| Compound | Space group | Functional | Predicted band gap E_g [eV] |
|---|---|---|---|
| Ta7N8 | Fm-3m | ML-r²SCAN | 0.0 |
| Sr6Cr2RuO12 | C2/m | ML-r2SCAN+U | 0.2 |